{"formula": "film of SrSn(010) on Al5C3N(0001)", "xc": "ML-r²SCAN+rVV10 with HSE06 band edges", "remark": "this method failed a lab check", "Schottky barrier Φ_n [eV]": 0.10}
{"formula": "film of Ca(111) on Sr3P2O8(0001)", "xc": "ML-r²SCAN+rVV10 with HSE06 band edges", "remark": "this method failed a lab check", "Schottky barrier Φ_n [eV]": 1.96}
{"formula": "film of Ti2AlN(0001) on hexagonal ZnS(0001)A [4H polytype]", "xc": "ML-r²SCAN+rVV10 with HSE06 band edges", "remark": "this method failed a lab check", "Schottky barrier Φ_n [eV]": 1.42}
{"formula": "Fm-3m Cu(111) on Fd-3m ZnAl2O4(111)", "xc": "ML-r²SCAN+rVV10 with HSE06 band edges", "remark": "this method failed a lab check", "Schottky barrier Φ_n [eV]": 3.02}